# ML estimates (not simulated directly)

We ran an ML model of a dielectric-dependent hybrid + SOC on a Ba0.5Sr0.5Zr0.75Hf0.25O3/AgSb0.75Nb0.25O3 heterostructure, coherently strained to (001)-oriented Ba0.5Sr0.5Zr0.75Hf0.25O3 (remark: this method failed a lab check) and found that its conduction-band edge of AgNb0.25Sb0.75O3 above that of Ba0.5Sr0.5Zr0.75Hf0.25O3 is -2.90 eV.

When a Sr0.5Pb0.5Sn0.75Ti0.25O3/Sr0.5Ba0.5ZrO3 heterostructure, coherently strained to (001)-oriented Ba0.5Sr0.5ZrO3 is calculated with an ML model of a dielectric-dependent hybrid + SOC (remark: this method failed a lab check), the conduction-band edge of Ba0.5Sr0.5ZrO3 above that of Sr0.5Pb0.5Sn0.75Ti0.25O3 is 0.84 eV.

We ran an ML model of a dielectric-dependent hybrid + SOC on YScO3/Ca0.5Pb0.5Hf0.75Ti0.25O3 on NdScO3(001) (remark: this method failed a lab check) and found that its conduction-band edge of Ca0.5Pb0.5Hf0.75Ti0.25O3 above that of YScO3 is -2.09 eV.

When an Y0.5La0.5LuO3/NaTaO3 heterostructure, coherently strained to (001)-oriented BaSn0.5Ti0.5O3 is calculated with an ML model of a dielectric-dependent hybrid + SOC (remark: this method failed a lab check), the conduction-band edge of NaTaO3 above that of La0.5Y0.5LuO3 is -2.92 eV.

When a PbHfO3/KNbO3 heterostructure, coherently strained to (001)-oriented SrHfO3 is calculated with an ML model of a dielectric-dependent hybrid + SOC (remark: this method failed a lab check), the conduction-band edge of KNbO3 above that of PbHfO3 is -1.26 eV.

When a Pb0.5Sr0.5SnO3/Sr0.5Ca0.5Sn0.25Ti0.75O3 heterostructure, coherently strained to (001)-oriented Ba0.5Pb0.5TiO3 is calculated with an ML model of a dielectric-dependent hybrid + SOC (remark: this method failed a lab check), the conduction-band edge of Sr0.5Ca0.5Sn0.25Ti0.75O3 above that of Sr0.5Pb0.5SnO3 is -0.16 eV.

We ran an ML model of a dielectric-dependent hybrid + SOC on a SrTi0.5Zr0.5O3/PbSnO3 heterostructure, coherently strained to (001)-oriented Sr0.5Ca0.5ZrO3 (remark: this method failed a lab check) and found that its conduction-band edge of PbSnO3 above that of SrZr0.5Ti0.5O3 is -0.75 eV.

When a β-Ga1.25Al0.75O3/β-Sc0.5In0.25Ga1.25O3 heterostructure, coherently strained to (010)-oriented β-Al0.5In0.25Ga1.25O3 is calculated with an ML model of a dielectric-dependent hybrid + SOC (remark: this method failed a lab check), the conduction-band edge of β-Sc0.5In0.25Ga1.25O3 above that of β-Al0.75Ga1.25O3 is -0.45 eV.

When PbSn0.5Ti0.5O3/NaSbO3 on Ba0.5Pb0.5TiO3(001) is calculated with an ML model of a dielectric-dependent hybrid + SOC (remark: this method failed a lab check), the conduction-band edge of NaSbO3 above that of PbSn0.5Ti0.5O3 is -1.73 eV.

We ran an ML model of a dielectric-dependent hybrid + SOC on a LaScO3/BaSnO3 heterostructure, coherently strained to (001)-oriented PbSnO3 (remark: this method failed a lab check) and found that its conduction-band edge of BaSnO3 above that of LaScO3 is -3.42 eV.

We ran an ML model of a dielectric-dependent hybrid + SOC on a β-Al0.25In0.5Ga1.25O3/β-In0.25Al0.75GaO3 heterostructure, coherently strained to (001)-oriented β-Al1.5In0.5O3 (remark: this method failed a lab check) and found that its conduction-band edge of β-Al0.75In0.25GaO3 above that of β-Al0.25In0.5Ga1.25O3 is 0.64 eV.

We ran an ML model of a dielectric-dependent hybrid + SOC on a LaScO3/LaY0.75Sc0.25O3 heterostructure, coherently strained to (001)-oriented La0.5Bi0.5LuO3 (remark: this method failed a lab check) and found that its conduction-band edge of LaSc0.25Y0.75O3 above that of LaScO3 is 0.56 eV.